Rough figures, taken from calculations and perturbed at random

At the approximate HSE06 level, the C_O-C_O complex in o-HfO2 (Pca21) (remark: a level of C_O–C_O may be missing) shows a ε(-1/-2) above the valence band maximum of 4.01 eV.